Surrogate-model predictions

{"compound": "m-hafnium oxide", "system": "complex formed by a Zr dopant on a Hf site and an Ag dopant on a Hf site", "method": "surrogate DFT-HSE06", "complex binding energy (EF at the CBM, > 0 is attractive) [eV]": -0.01}
{"compound": "HfZrO4", "space_group": "Pc", "system": "C on O's site next to Sr on Hf's site, an ordered alloy", "method": "ML-DFT-HSE06", "complex binding energy (C_O[0] + Sr_Hf[2−] -> (C_O-Sr_Hf)[2−], > 0 is attractive) [eV]": 0.5}
{"compound": "zinc-blende SiGe", "space_group": "F-43m", "system": "B on Si's site next to Sn on Si's site, an ordered alloy", "method": "ML-estimated DFT-HSE06", "complex binding energy (neutral pair from neutral constituents, > 0 is attractive) [eV]": 0.09}
{"compound": "cubic zinc selenide", "space_group": "F-43m, cubic", "system": "vacancy-assisted diffusion of substitutional Ge on Zn sites, zinc-blende, q=-2", "method": "ML-DFT-r2SCAN", "migration barrier [eV]": 1.61}
{"compound": "bixbyite indium oxide", "space_group": "Ia-3, cubic", "system": "complex formed by a W dopant on an In site and a Ba dopant on an In site", "method": "estimated DFT-HSE06", "complex binding energy (Ba_In[−] + W_In[3+] -> (Ba_In-W_In)[2+], > 0 is attractive) [eV]": 1.31}
{"compound": "wurtzite gallium nitride", "space_group": "P6_3mc, hexagonal", "system": "complex formed by a H interstitial defect and a Ta dopant on a Ga site", "method": "ML-estimated DFT-HSE06", "remark": "shallow levels aren't counted", "(3+/+) transition level below the conduction band [eV]": 1.57}
{"compound": "tetragonal zirconium silicate", "space_group": "I4_1/amd, tetragonal", "system": "Pt hopping between interstitial positions, zircon-type, q=0", "method": "ML-DFT-r2SCAN", "migration barrier [eV]": 0.33}
{"compound": "3C-SiC", "space_group": "F-43m", "system": "P on C's site next to a vacancy of Si", "method": "ML-DFT-HSE06", "complex binding energy (neutral pair from neutral constituents, > 0 is attractive) [eV]": 3.33}